Crystal; Theory; Remark; Formation energy [eV/atom]
glassy Fe64W7Si29 (at.%); ML-r2SCAN; a learned potential made the glass; -0.04
HfO2–TiO2–Al2O3 glass (89.1 mol% HfO2, 7.3 mol% TiO2, 3.6 mol% Al2O3); ML-r2SCAN+rVV10; a learned potential made the glass; -3.67